Properties predicted by machine learning for possibly hypothetical materials:

Calculations on amorphous Si74Pt18Y8 oxynitride with 39% N with ML-r2SCAN+rVV10 (remark: a learned potential made the glass) yield a ρ of 3.96 g/cm3. With ML-r2SCAN+rVV10, we obtain for amorphous Sb60B20P11Al9 oxide (remark: a learned potential made the glass) a ρ of 4.63 g/cm3. With ML-r2SCAN+rVV10, we obtain for amorphous 39.9Ta2O5·43.4SiO2·16.8HfO2 (remark: a learned potential made the glass) a ρ of 6.04 g/cm3. Calculations on amorphous 51.5ZnO·22.7GeO2·22.7WO3·3.1In2O3 with ML-r2SCAN+rVV10 (remark: a learned potential made the glass) yield a ρ of 5.70 g/cm3. With ML-r2SCAN+rVV10, we obtain for amorphous Zn30Te6Se64 (remark: a learned potential made the glass) a ρ of 4.72 g/cm3. Calculations on amorphous 63.2TiO2·29Nb2O5·7.7SiO2 with ML-r2SCAN+rVV10 (remark: a learned potential made the glass) yield a ρ of 4.08 g/cm3. With ML-r2SCAN+rVV10, we obtain for amorphous Sr56Zr31Hf13 oxide (remark: a learned potential made the glass) a ρ of 5.29 g/cm3. With ML-r2SCAN+rVV10, we obtain for amorphous 75ZnO·18HfO2·7SnO2 (remark: a learned potential made the glass) a ρ of 6.62 g/cm3. Calculations on amorphous Si0.81Bi0.19O0.553N0.902 with ML-r2SCAN+rVV10 (remark: a learned potential made the glass) yield a ρ of 4.05 g/cm3. With ML-r2SCAN+rVV10, we obtain for amorphous 64.6HfO2·26.6La2O3·8.9TiO2 (remark: a learned potential made the glass) a ρ of 7.62 g/cm3. With ML-r2SCAN+rVV10, we obtain for amorphous Si31As13S56 (remark: a learned potential made the glass) a ρ of 2.24 g/cm3. With ML-r2SCAN+rVV10, we obtain for amorphous 52.8Al2O3·37.4SiO2·9.8B2O3 (remark: a learned potential made the glass) a ρ of 2.79 g/cm3.